Estimates for ideal, clean interfaces

Formula  Method  Remark  Result
Fm-3m KBr(100) on F-43m BAs(100)  surrogate r2SCAN+rVV10  -  work of separation (WoS) 0.37 J m-2
fcc Cu(100)/rhombohedral Ni3S2(10-11) junction  surrogate r2SCAN+rVV10  -  work of separation (WoS) 2.11 J m-2
hexagonal Ru(10-10)/L12 ScRh3(110) junction  surrogate r2SCAN+rVV10  -  work of separation (WoS) 4.6 J m-2
hexagonal Nd(0001)/orthorhombic Ca3GeO(110) junction  surrogate r2SCAN+rVV10  this method failed a lab check: work of separation  work of separation (WoS) 1.5 J m-2
cubic TaN(100)/cubic GaN(100) junction  surrogate r2SCAN+rVV10  this method failed a lab check: work of separation  work of separation (WoS) 4.46 J m-2
cubic TiN(100)/rhombohedral HgIn(01-12) junction  surrogate r2SCAN+rVV10  -  work of separation (WoS) 1.05 J m-2
Pt(001)/LaInO3(001) stack  surrogate r2SCAN+rVV10  this method failed a lab check: a work of adhesion's change between two substrates  interfacial cleavage energy 1.83 J m-2
hexagonal MoTe2(0001)/spinel ZnRh2O4(111) junction  surrogate r2SCAN+rVV10  -  work of separation (WoS) 1.05 J m-2
pyrite-type PdAs2(110)/orthorhombic ScAlN2(010) [wurtzite (10-10)] junction  surrogate r2SCAN+rVV10  this method failed a lab check: work of separation  work of separation (WoS) 1.84 J m-2
cubic ThN(100)/orthorhombic PtGe(001) junction  surrogate r2SCAN+rVV10  -  work of separation (WoS) 2.27 J m-2
P3121 AlPO4(10-10) on R-3m KErS2(10-14)  surrogate r2SCAN+rVV10  -  work of separation (WoS) 0.56 J m-2
Fm-3m CoSi2(111) on Fm-3m Ir(111)  surrogate r2SCAN+rVV10  -  work of separation (WoS) 4.51 J m-2